Properties predicted by machine learning:

With ML-r2SCAN+rVV10 with HSE06 band edges, we obtain for the molybdenum disilicide (110)–single-layer gallium telluride interface (remark: this method failed a lab check) a Φ_Bn of 0.49 eV.
With ML-DFT (r2SCAN), we obtain for Ag1 Li1 S4 Y2 (P2/m) a m_e* of 0.61 m_e.
With ML-r2SCAN+rVV10, we obtain for P21/m MoTe2(001) on P-3m1 MgAl2C2(0001) (remark: this method failed a lab check) a W_sep of 0.52 J m-2.
With ML-DFT (r2SCAN), we obtain for P1 Pt1 Sc1 (Pca21) (remark: without LO-TO splitting) a highest Γ-point phonon frequency of 362 cm⁻¹.
With ML-r2SCAN+rVV10, we obtain for orthorhombic Pd3S(001) on a tetragonal Ba2HfS4(001) substrate (remark: this method failed a lab check) a W_sep of 1.37 J m-2.
Calculations on H2SO4 (C2) with ML-r2SCAN+rVV10 (remark: without LO-TO splitting) yield a highest Γ-point phonon frequency of 3182 cm⁻¹.
With ML-hybrid DFT (HSE06), we obtain for caesium selenide (Pnma) an ε_inf of 3.77.
Calculations on the germanium/InGaP (In fraction 0.9375) heterojunction, pseudomorphic on Cd0.625Mg0.375S(110) with ML-HSE06+SOC (remark: this method failed a lab check) yield a conduction-band edge of In0.9375Ga0.0625P above that of Ge of 0.20 eV.
With ML-r2SCAN on a learned potential's paths, we obtain for silicon vacancy (V_Si) diffusion in Cu2 Se4 Si1 (I-42m) (path: the easiest) a migration barrier of 1.20 eV.
With ML-r2SCAN with HSE06 band edges, we obtain for interstitial zinc (Zn_i) in O4 Sr3 Zn1 (Cmmm) (at the allowed chemical potentials that minimize its formation energy) (remark: further charges may be stable) a formation energy with the Fermi level at midgap of 0.64 eV.
Calculations on the (310) surface of SrMoO3 (Pm-3m) with ML-r2SCAN+rVV10 yield an E_surf of 1.68 J m-2.
With ML-r2SCAN+U, we obtain for Cr1 O7 P2 Rb1 (P21/c) a predicted bandgap energy of 3.49 eV.
Calculations on non-crystalline Si0.47Al0.38La0.15O1.487N0.165 with an ML model of a learned potential yield a mass density of 3.27 g/cm³.
Calculations on a pair of Tl_P and P_Tl antisite defects in Cs1 P2 S6 Tl1 (Pmmn) (charge: 0) with ML-DFT (r2SCAN) yield an energy cost of swapping two nearby atoms of 2.56 eV.
Calculations on amorphous Ni60Ti40 with ML-DFT (r2SCAN) (remark: a learned potential made the glass) yield a mass density of 7.06 g/cm³.
With ML-DFT (r2SCAN), we obtain for the H impurity in Co at T = 450 K a grain boundary segregation free energy of -0.24 eV.